Estimates for ideal, clean interfaces

tetragonal InGaAs2(100) [zincblende (110)]/rock-salt LiH(100) interface | ML-r2SCAN+rVV10 | separation work 0.35 J m⁻²
I-42d CuAlTe2(001) on P4/nmm SrHCl(001) | ML-r2SCAN+rVV10 | separation work 0.18 J m⁻²
P6/mmm NdGa2(10-12) on P-3m1 Ta2C(01-11) | ML-r2SCAN+rVV10 | separation work 2.64 J m⁻²
rutile RuO2(110)/spinel ZnRh2O4(100) interface | ML-r2SCAN+rVV10 (remark: this method failed a lab check: work of separation) | separation work 1.98 J m⁻²
hexagonal Sc5Si3(0001)/trigonal CaI2(0001) interface | ML-r2SCAN+rVV10 (remark: this method failed a lab check: work of separation) | separation work 0.43 J m⁻²
B2 ErMg(100)/hexagonal Ta2GaC(0001) interface | ML-r2SCAN+rVV10 | separation work 3.4 J m⁻²
R-3m PdCoO2(01-15) on Fm-3m Cs2SnCl6(111) | ML-r2SCAN+rVV10 (remark: this method failed a lab check: work of separation) | separation work 0.71 J m⁻²
P6/mmm LaZn5(0001) on Fm-3m ZrN(100) | ML-r2SCAN+rVV10 | separation work 1.81 J m⁻²
cubic FeNi3(111)/tetragonal NbPd3(112) interface | ML-r2SCAN+rVV10 | separation work 4.2 J m⁻²
hexagonal Pt2Ge(11-21)/antifluorite K2Te(111) interface | ML-r2SCAN+rVV10 (remark: this method failed a lab check: work of separation) | separation work 0.6 J m⁻²
Pm-3m VRh3(100) on P-62m CaP(10-10) | ML-r2SCAN+rVV10 (remark: this method failed a lab check: work of separation) | separation work 3.01 J m⁻²
Pm-3n Nb3Sn(111) on P6/mmm LaGa2(0001) | ML-r2SCAN+rVV10 | separation work 3.73 J m⁻²
SiC(111)A (F-43m)/rhombohedral MoS2(0001) interface | ML-r2SCAN+rVV10 | separation work 1 J m⁻²
Cu3Au(111) on Ta2O5(110) (B-type pentoxide structure) | ML-r2SCAN+rVV10 (remark: this method failed a lab check: a work of adhesion's change between two substrates) | ideal work of separation (W_sep) 1 J m⁻²
hexagonal Ta2GaC(0001)/hexagonal FeSn(0001) interface | ML-r2SCAN+rVV10 | separation work 4.79 J m⁻²
Fm-3m PaAs(100) on P212121 BeO2H2(001) | ML-r2SCAN+rVV10 (remark: this method failed a lab check: work of separation) | separation work 0.72 J m⁻²